compound; space group; case; theory; remark; result
amorphous Fe76B12Co7Nb5; -; -; ML-r2SCAN meta-GGA; a learned potential made the glass; density 7.65 g/cc
84.1SiO2–13.3MgO–2.6Al2O3 glass (mol%); -; -; ML-r2SCAN+rVV10; a learned potential made the glass; energy of formation from the elements -2.97 eV per atom
50.5Ta2O5–40Nb2O5–9.5SiO2 glass (mol%); -; -; ML-r2SCAN with HSE06's shift; "a learned potential made the glass; this method failed a lab check"; predicted Tauc-plot optical bandgap 4.34 eV
bilayer MnSc2Se4; -; -; ML-r2SCAN+rVV10; this method failed a lab check; W_sep 0.307 J/m2
monoclinic Hf31C17N17F6; Pc; -; ML-r2SCAN meta-GGA; -; predicted energy gap 0.00 eV
Sr7Ti6Zn9FeSn3; I4mm; -; ML-r2SCAN meta-GGA; -; predicted energy gap 0.00 eV
orthorhombic MgSc2O4(001); Pnma; -; ML-r2SCAN meta-GGA; -; ionization potential 6.67 eV
Hf0.44Si0.31Y0.25O0.938N0.625 glass; -; -; ML-r2SCAN+rVV10; a learned potential made the glass; elastic modulus 136 GPa
cubic La2O3; Ia-3; neutral O vacancy, O-rich; ML-r2SCAN meta-GGA; -; E_f 6.65 eV
Li3BO3; P21/c; Lu on Li's site; ML-r2SCAN with HSE06 band edges; further charges may be stable; charge-state transition level (+1/0) referenced to the VBM 5.45 eV
Sc3GaTe6; Cmc21; Cr on Sc's site; ML-DD-RSH-CAM; further charges may be stable; charge-state transition level (+1/0) referenced to the VBM 0.01 eV
ZnSe0.8125Te0.1875/In0.3125Al0.3125Ga0.375As on GaAs(110); -; -; ML-HSE06 + spin-orbit coupling; this method failed a lab check; barrier height for holes going from ZnSe0.8125Te0.1875 to In0.3125Al0.3125Ga0.375As -0.59 eV
LaNi2Zn20; Fd-3m; -; ML-r2SCAN meta-GGA; -; predicted energy gap 0.00 eV
NiSiS; P213; at 300 K; ML-r2SCAN meta-GGA; -; κ_L (isotopically pure) 27.3 W m-1 K-1
rhombohedral ZrNI; R-3m; -; ML-r2SCAN+rVV10; -; m_e* 0.75 m_0
rhombohedral ordered ZnTe0.25Se0.75(11-20); R3m; from the bulk band edges; ML-r2SCAN+rVV10; -; ionization potential 5.17 eV
Sb26Si16In58 glass; -; -; ML-r2SCAN meta-GGA; a learned potential made the glass; static k value 27.9
orthorhombic SrCaV2O7(100); Pnma; from the bulk band edges; ML-r2SCAN meta-GGA; -; ionization potential 7.41 eV
triclinic Ga2FeGe2SbO12; P-1; -; ML-r2SCAN meta-GGA; -; static dielectric constant 19.5
Pnma PtSi(101) on F-43m AlAs(110); -; -; ML-r2SCAN+rVV10; this method failed a lab check; ideal work of separation 1.51 J/m2
amorphous Mg51Al26Si23 oxide; -; -; an ML model of a learned potential; -; density 2.77 g/cc
Nd12Mg6Ga8Ir3; Fmmm; -; ML-r2SCAN meta-GGA; -; Drude plasma frequency 1.92 eV
orthorhombic KLiNi2P2O8; Pmn2_1; N dopant on an O site; ML-HSE06 hybrid DFT; further charges may be stable; charge-state transition level (0/-1) referenced to the VBM 2.18 eV
tetragonal Sc2Ti8Rh3N3; I4/mmm; -; ML-r2SCAN meta-GGA; -; rigidity modulus 88 GPa